formula, space group, functional, incompressibility K [GPa]
Ti4AlH3C, P321, ML-r²SCAN, 137
Ba3(CO3)2, P-1, ML-r2SCAN+rVV10, 51
Zn6Al2O, P4/mmm, ML-r²SCAN, 89
ZrNi2Sc, Pbcn, ML-r²SCAN, 124
HfSnO4, I-4m2, ML-r²SCAN, 178
LaCo3RhC, Pmn2_1, ML-r²SCAN, 154
Zn4In2AsPN8, Cm, ML-r²SCAN, 164
La16Cd9Sn3Hg32, P4/mmm, ML-r2SCAN+rVV10, 60
Zr6ZnIn9Ga2Au3, R3m, ML-r²SCAN, 98
Rb3CaH5, I4/mcm, ML-r²SCAN, 14
NbFe6P4, P-6m2, ML-r²SCAN, 152
VFeZnC, P-3m1, ML-r²SCAN, 167
NiRh4Ga5, P4/mmm, ML-r²SCAN, 202
La2SbP, R-3m, ML-r²SCAN, 66
InUO2(SO3)Br, P2_1/c, ML-r²SCAN, 30
HoPd2Si2, I4/mmm, ML-r²SCAN, 145
SmI3, Cmcm, ML-r2SCAN+rVV10, 18
CuAlBr4, Pna2_1, ML-r2SCAN+rVV10, 17
MgMoCrO6, P-31c, ML-r2SCAN+U, 133
Li3SbO3, I-43m, ML-r²SCAN, 56
Ag5AlF8, I-4, ML-r²SCAN, 59
Mg2TaO3, Fddd, ML-r²SCAN, 187
CeZrAs, Pmmn, ML-r2SCAN+rVV10, 71
Ba4CoTa10O30, Imm2, ML-r2SCAN+U, 170
Ca3Sc3Ge9PtAu2, Fmmm, ML-r²SCAN, 80
ScYSe3, Pnma, ML-r2SCAN+rVV10, 70
TiZnRh2S9, P2_1, ML-r²SCAN, 83
La2Pt4InSb3, P-31c, ML-r²SCAN, 114
Sc2ZrPd, P4/mmm, ML-r²SCAN, 88
Sr2NiHgN, P4/mmm, ML-r²SCAN, 58
Na3Tm2Cu4Br13, Pn-3, ML-r2SCAN+rVV10, 24
BaIn2CuS5, P-1, ML-r²SCAN, 41